None of the values below was calculated or measured; each is a machine-learned estimate of what the named method would yield. Some random noise has been added.

For the binding energy (neutral pair relative to its separate neutral parts, positive if bound) for a substitutional Ru atom immediately neighbouring a single Ru interstitial in silicon, the ML-estimated HSE06 value is about 1.84 eV.
The ML-estimated HSE06 functional places the pair binding strength (energy by which the neutral pair lies below its separate neutral constituents) for the Ru interstitial and the Mn interstitial on neighbouring sites in germanium at about 1.34 eV.
Based on ML-estimated HSE06, the neutral binding energy (referenced to the two isolated neutral defects, positive if pairing is favoured) for one C atom in an interstitial position with Ru at a site normally held by Si as its nearest neighbour in silicon is estimated at 1.64 eV.
For a system consisting of the 1NN complex of one vanadium atom in place of a host Ge atom with P on the Si sublattice in SiGe, the ML-estimated HSE06 neutral binding energy (referenced to the two isolated neutral defects, positive if pairing is favoured) is about 1.58 eV.
What does ML-estimated HSE06 give for the stepwise interstitial binding energy of one Mn atom in an interstitial position bound to the vacancy-centred Zn2V cluster in Ge (Fd-3m) (remark: all defects neutral)? 2.2 eV.
For a system consisting of the V_Ge defect and the Bi-on-Si substitution on neighbouring sites in SiGe, ordered as zinc blende (the real alloy is random), the ML-estimated HSE06 neutral binding energy (referenced to the two isolated neutral defects, positive if pairing is favoured) is 2.0 eV.
Within ML-estimated HSE06, the binding energy for Mo occupying one Ge site with a single Co interstitial as its nearest neighbour in germanium (remark: all defects neutral) comes to 1.9 eV.
Going by ML-estimated HSE06, the vacancy-dopant cluster binding energy (amount by which the neutral cluster lies below all its isolated neutral parts) for a complex of one vacancy and one Al and one P on adjoining lattice sites in silicon should be 3.0 eV.
The predicted neutral-interstitial binding energy for S at an interstitial site added to a single SbV defect in silicon, using ML-estimated HSE06, is 4.1 eV.
The ML-estimated HSE06 number for the neutral binding energy (referenced to the two isolated neutral defects, positive if pairing is favoured) of a pair of adjacent defects in germanium comprising interstitial Ti and an extra Cr atom between lattice sites is 1.8 eV.
For a system consisting of a single Al3V defect in Si (Fd-3m) after capturing interstitial Ru, the ML-estimated HSE06 interstitial binding energy (relative to the existing neutral cluster and a distant neutral interstitial, positive if bound) is 3.0 eV.
For a complex of the O_Ge substitutional defect and an extra S atom between lattice sites at nearest-neighbour separation in SiGe, ordered as zinc blende (the real alloy is random), we find the ML-estimated HSE06 neutral-pair binding energy (positive when the pair is more stable than its separate neutral parts) to be about 3.11 eV.
With exchange and correlation described by ML-estimated HSE06, the binding energy (separated minus paired, all defects neutral) for the S_i defect paired with O at an interstitial site at nearest-neighbour distance in SiGe, ordered as zinc blende (the real alloy is random) is 1.3 eV.
When a complex of one vacancy and four P on adjoining lattice sites in silicon is treated with ML-estimated HSE06, the cluster binding energy (isolated neutral vacancy and dopants minus the neutral cluster) is 6.9 eV.
